{"formula": "1L WS2/RhTe2", "xc": "ML-r²SCAN+rVV10 with HSE06 band edges", "remark": "this method failed a lab check", "electron barrier [eV]": 1.1}
{"formula": "Co-Ni-Pt compound Co2Ni5Pt2", "sg": "C2/m, no. 12", "xc": "ML-r2SCAN", "plasma frequency [eV]": 5.3}
{"formula": "zirconium", "sg": "P63/mmc, no. 194", "case": "dilute solid solution of calcium", "xc": "ML-r2SCAN", "heat of solution from its element [eV]": 1.1}
{"formula": "gold zinc silicide (Au8ZnSi2)", "sg": "Immm, no. 71", "xc": "ML-r2SCAN", "predicted band gap [eV]": 0.0}
{"formula": "vanadium tungsten germanide (VWGe2)", "sg": "P4/nmm, no. 129", "case": "(102)-oriented surface", "xc": "ML-r2SCAN", "work function [eV]": 4.5}
{"formula": "FrRbNpBr6", "sg": "Fm-3m", "xc": "ML-r²SCAN+U", "formation energy [eV/atom]": -1.8}
{"formula": "Na3B3C20", "sg": "Pm-3n", "xc": "ML-r2SCAN", "bulk modulus [GPa]": 189}
{"formula": "barium yttrium silver telluride (BaYAgTe3)", "sg": "P21/m, no. 11", "case": "at T = 300 K", "xc": "ML-r²SCAN+rVV10", "isotopically pure lattice thermal conductivity [W/(m K)]": 1.4}
{"formula": "Fm-3m MgO(100) on P-3m1 SrMg2N2(0001), fit 2", "xc": "ML-r²SCAN+rVV10 with HSE06 band edges", "valence offset (film less substrate) [eV]": -2.6}
{"formula": "In0.375Ga0.625As0.5P0.5/InP heterostructure on GaAs(001)", "xc": "ML-HSE06 + SOC", "remark": "this method failed a lab check", "hole barrier from the first layer into the second [eV]": 0.1}
{"formula": "amorphous hafnium germanium oxide (Ge/(Hf+Ge) = 0.36)", "xc": "ML-r²SCAN+rVV10", "remark": "a learned potential made the glass", "formation energy [eV/atom]": -3.0}
{"formula": "amorphous Si52As20Te21Se7", "xc": "an ML model of a learned potential", "density [g/cm³]": 3.9}
{"formula": "R-3m AgScO2(11-20)/P42/mnm MgF2(100) interface", "xc": "ML-r²SCAN+rVV10 with HSE06 band edges", "valence offset (film less substrate) [eV]": 4.7}
{"formula": "C5H6Br2N2", "sg": "Cmce, no. 64", "xc": "ML-r²SCAN+rVV10", "hole mass [m_e]": 4}
{"formula": "Zn-In-Ag compound Zn7InAg64", "sg": "I-4m2, no. 119", "xc": "ML-r2SCAN", "formation energy [eV/atom]": 0.0}
{"formula": "Mg3Ti5N4", "sg": "P63/mmc", "case": "(10-10) surface", "xc": "an ML model of the study of adsorption in HSE06+D4 (starting from r²SCAN's structures)", "adsorption energy of H by HSE06+D4 [eV]": -1.2}
{"formula": "radium manganese molybdenum oxide (Ra2MnMoO6)", "sg": "R-3m, no. 166", "xc": "ML-r²SCAN+U", "hole mass [m_e]": 5}
{"formula": "Y-Cu-Bi compound Y12Cu6Bi", "sg": "Im-3, no. 204", "xc": "ML-r2SCAN", "plasma frequency [eV]": 1.5}
{"formula": "Fr14NaInHg7Po16", "sg": "C2/m", "xc": "ML-HSE06", "predicted band gap [eV]": 1.2}
{"formula": "lanthanum titanium phosphide (LaTi2P3)", "sg": "Immm, no. 71", "case": "(130)-oriented surface", "xc": "ML-r2SCAN", "work function [eV]": 3.7}
{"formula": "ordered Na0.5K0.5AgI2", "sg": "I-4, no. 82", "xc": "ML-HSE06", "predicted band gap [eV]": 3.3}
{"formula": "Ir-Ga compound IrGa2", "sg": "Cmcm, no. 63", "case": "pair of Ga_Ir and Ir_Ga antisite defects, charge: 0", "xc": "ML-r2SCAN", "energy to exchange two nearby atoms [eV]": 2.0}
{"formula": "GeWO4", "sg": "P-1, no. 2", "xc": "ML-r²SCAN+U", "remark": "without LO-TO splitting", "highest zone-center phonon [cm-1]": 917}
{"formula": "bilayer TeMoS4", "xc": "ML-r²SCAN+rVV10", "remark": "this method failed a lab check", "work of separation [J/m²]": 0.31}
{"formula": "sodium hafnium nitride (NaHf3N4)", "sg": "P63/mmc, no. 194", "xc": "ML-r2SCAN", "bulk modulus [GPa]": 168}
{"formula": "1L GeSe/HfN(100)", "xc": "ML-r²SCAN+rVV10 with HSE06 band edges", "remark": "this method failed a lab check", "electron barrier [eV]": 0.4}
{"formula": "CaBe3Ge4Sb8", "sg": "P21", "xc": "ML-evGW0", "predicted band gap [eV]": 0.7}
{"formula": "AlSiPo", "sg": "R-3m, no. 166", "xc": "ML-r²SCAN and r²SCAN+rVV10", "electronic permittivity": 9}
{"formula": "Ba2Mg(LaO3)2", "sg": "R-3m, no. 166", "case": "(01-15)-oriented surface, from the bulk band edges", "xc": "ML-r2SCAN", "ionization potential [eV]": 4.0}
{"formula": "calcium scandium gallium oxide (Ca2ScGaO5)", "sg": "Ima2, no. 46", "case": "pair of Ga_Sc and Sc_Ga antisite defects, charge: 0", "xc": "ML-r2SCAN", "energy to exchange two nearby atoms [eV]": 0.9}
{"formula": "Mg-Rh-Ni compound Mg3RhNi8", "sg": "R3m, no. 160", "case": "(02-21)-oriented surface", "xc": "ML-r2SCAN", "surface energy [J/m2]": 2.0}
{"formula": "SrGa4SnO2(BO3)4", "sg": "P-1", "xc": "ML-r2SCAN", "predicted band gap [eV]": 4.0}